Surrogate-model predictions

According to surrogate r2SCAN+rVV10, a V2AlC(0001) (P63/mmc)/As2Se3(010) (P21/c) junction (remark: this method failed a lab check: work of separation) has a W_sep of 3.29 J m-2.

According to surrogate r2SCAN+rVV10, a ScPt(111) (Pm-3m)/Ta(100) (Im-3m) junction has a W_sep of 3.97 J m-2.

At the surrogate r2SCAN+rVV10 level, P21/m ZrTe3(001) on Fm-3m ScN(100) (remark: this method failed a lab check: work of separation) shows a W_sep of 0.56 J m-2.

At the surrogate r2SCAN+rVV10 level, a MoO2(010) (P21/c)/NiS(10-11) (R3m) junction shows a W_sep of 1.57 J m-2.

At the surrogate r2SCAN+rVV10 level, a BaPd(010) (Cmcm)/CuSe2(101) (Pnnm) junction shows a W_sep of 2.54 J m-2.

At the surrogate r2SCAN+rVV10 level, Fm-3m PbSe(100) on R-3c AlF3(01-12) shows a W_sep of 0.22 J m-2.

At the surrogate r2SCAN+rVV10 level, P63/mcm Hf5Si3(10-10) on I-42d ZnSiAs2(110) (remark: this method failed a lab check: work of separation) shows a W_sep of 2.73 J m-2.

At the surrogate r2SCAN+rVV10 level, a Nb3Se4(10-10) (P63/m)/AgCl(100) (Fm-3m) junction (remark: this method failed a lab check: work of separation) shows a W_sep of 1.03 J m-2.

According to surrogate r2SCAN+rVV10, a LiCl(100) (Fm-3m)/HfO2(010) (Pbca) junction has a W_sep of 1.3 J m-2.

At the surrogate r2SCAN+rVV10 level, a TiSi(110) (Pnma)/CaCl2(110) (Pnnm) junction (remark: this method failed a lab check: work of separation) shows a W_sep of 0.51 J m-2.

At the surrogate r2SCAN+rVV10 level, an Al(100) (Fm-3m)/BiSe2(100) (C2/m) junction (remark: this method failed a lab check: work of separation) shows a W_sep of 1.33 J m-2.

According to surrogate r2SCAN+rVV10, Fm-3m NiSi2(110) on P42/mnm Bi2MgO6(110) (remark: this method failed a lab check: work of separation) has a W_sep of 3.26 J m-2.